tellurium dioxide (P2$_1$2$_1$2$_1$), Al incorporated on the Te sublattice, under the most favorable growth conditions for the defect | ML-r²SCAN with HSE06 band edges (remark: further charges may be stable) | formation energy with Fermi level in mid gap: 1.51 eV
CaPbCl2O8F2 (I-4m2) | ML-r²SCAN+U | hole mass: 2.88 m_e
YbK$_2$Cl$_4$ (110) surface (I4/mmm), from the bulk band edges | ML-HSE06 | ionization energy: 4.27 eV
Au$_{10}$Ag$_2$Cd$_6$Sm$_3$Sr (P4/mmm) | ML-r2SCAN | formation energy: -0.53 eV/atom
GaSc$_3$O (100) surface (Pm$\bar{3}$m) | ML-r²SCAN+rVV10 | surface energy: 1.43 J/m2
ZnAg$_2$GeTe$_2$Se$_2$ (201) surface (C2) | an ML model of the study of adsorption in HSE06+D4 (starting from r²SCAN+rVV10's structures) | adsorption energy of COOH by HSE06+D4: -0.25 eV
interface between Pb(111) and La-terminated La$_2$SiO$_5$(010) | ML-r²SCAN+rVV10 (remark: this method failed a lab check) | work of separation: 0.49 J/m²
interface of InAs$_{1-x}$P$_x$ (x = 0.4375) with In$_x$Al$_{1-x}$As (x = 0.5) (substrate: GaAs(001)) | ML-HSE06 + spin-orbit coupling (remark: this method failed a lab check) | hole barrier from the first layer into the second: 0.20 eV
Fe$_2$SiB$_2$ (310) surface (P4/mbm) | ML-r2SCAN | work function: 4.83 eV
BiAu$_3$Mg$_4$ (R$\bar{3}$m), Au/Mg site exchange, charge: 0 | ML-r2SCAN | energy to exchange two nearby atoms: 0.66 eV
calcium antimonide (R$\bar{3}$), interstitial Sb | ML-HSE06 (remark: further charges may be stable) | transition level above valence band (0/-1): 0.56 eV
LaTe on top of SiGe(110) | ML-r2SCAN | interface energy: 0.65 J/m²
Sn$_2$InBi$_3$Se$_8$ (C2/m), C incorporated on the Se sublattice | ML-HSE06 (remark: further charges may be stable) | transition level above valence band (0/-1): 0.20 eV
TmMg(110) [Pm$\bar{3}$m] contact to BaMg$_2$P$_2$(0001) [P$\bar{3}$m1] | ML-r²SCAN+rVV10 with HSE06 band edges (remark: this method failed a lab check; 4f levels left out) | electron barrier: 0.09 eV
film of Sr$_3$Mo on Al$_2$O$_3$ | ML-r2SCAN (remark: a learned potential made the glass) | unrelaxed work of separation: 2.56 J/m²
Mg2Si2As3P (C2), Cr on Si's site | ML-DD-RSH-CAM (remark: further charges may be stable) | transition level above valence band (+1/0): 0.01 eV
Th$_4$CeLa$_2$O$_{13}$ (P1) | ML-r2SCAN | mean electron effective mass: 28 m_e
InGaAs$_2$ with an Y$_{0.9}$Ga$_{0.1}$O$_{1.5}$ overlayer | ML-r²SCAN with hybrid band edges (remark: a learned potential made the glass; this method failed a lab check) | electron barrier: 2.47 eV
Sn$_2$Cs$_2$Se$_5$ (C2/c) | ML-r²SCAN+rVV10 (remark: without LO-TO splitting) | highest zone-center phonon frequency: 259 cm-1
Pd$_3$W (P6$_3$/mmc) | ML-r2SCAN | estimated band gap: 0.00 eV
Ra$_5$P$_3$O$_{12}$Cl (11$\bar{2}$0) surface (P6$_3$/m), from the bulk band edges | ML-HSE06 | ionization energy: 5.98 eV
LuRhO3 (Pnma) | ML-r2SCAN | bulk modulus: 217 GPa
non-crystalline magnesium silicon yttrium oxide (Si/(Mg+Si+Y) = 0.33, Y/(Mg+Si+Y) = 0.31) | ML-HSE06 (remark: a learned potential made the glass) | estimated gap with tail states: 5.40 eV
interface between La(111) and polar orthorhombic hafnia-structured ZrO$_2$(110) | ML-r²SCAN+rVV10 (remark: this method failed a lab check) | work of separation: 1.89 J/m²